Neither calculated nor measured, every value below is a machine-learned model's estimate of what the named method would find. Some random noise has been added.

For the Mo(110)/LaAlO3(10-10) (rhombohedral perovskite structure) boundary decorated with a sheet density of 8.6e14 Cl atoms per cm² (remark: not checked against measurements), ML-predicted r2SCAN gives the relaxed separation work (lower of the values for leaving the impurity on the film or on the substrate) as about 0.30 J/m2.
The ML-predicted r2SCAN+rVV10 functional places the relaxed work of separation (impurity left on the energetically preferred surface) for Ca(001) on rhenium diboride-type ReB2(11-20) with B at a coverage of 1.25 ML between them (remark: this method has passed no lab check, and failed one on pairs that react) at 3.41 J/m2.
Checked the ML-predicted r2SCAN work of separation for Ti(0001) deposited over 0.64 ML of S on WC-ended ζ-Fe2N-type W2C(110) (remark: not checked against measurements) and got 2.8 J/m2.
In the case of the Pt(111)/baddeleyite-type HfO2(-111) junction incorporating S at a coverage of 0.15 ML (remark: this method failed a lab check: a work of adhesion's change between two substrates), the relaxed film-substrate work of separation from ML-predicted r2SCAN+rVV10 is 0.53 J/m2.
For the relaxed work of separation for W(110) on N-ended ε-TaN-type TaN(11-21) with 0.95 ML of F where the two meet (remark: this method has passed no lab check, and failed one on pairs that react), the ML-predicted r2SCAN+rVV10 value is 0.5 J/m2.
ML-predicted r2SCAN+rVV10 film-substrate work of separation (including relaxation, with the impurity remaining on the surface where it is more stable) for the Rh(111)/tetragonal zirconia-type HfO2(001) boundary decorated with N impurities at 3.9e14 cm⁻² (remark: this method failed a lab check: a work of adhesion's change between two substrates): 1.15 J/m2.
The ML-predicted r2SCAN result for the film-substrate work of separation (including relaxation, with the impurity remaining on the surface where it is more stable) of the Mg(0001)/V-ended A15-type V3Si(001) junction incorporating 8.3e14 Cl atoms per square centimetre (remark: not checked against measurements) is about 0.6 J/m².
For an interface holding C at a coverage of 1/4 ML between Ag(111) and paratellurite-type TeO2(101) (remark: not checked against measurements), the ML-predicted r2SCAN relaxed interfacial work of separation is 0.5 J/m².
Note on the W(110)/PtCoO2(11-20) (delafossite structure) boundary decorated with B at a coverage of 1 ML (remark: not checked against measurements): relaxed work of separation (impurity left on the energetically preferred surface) with ML-predicted r2SCAN is about 3.0 J/m².
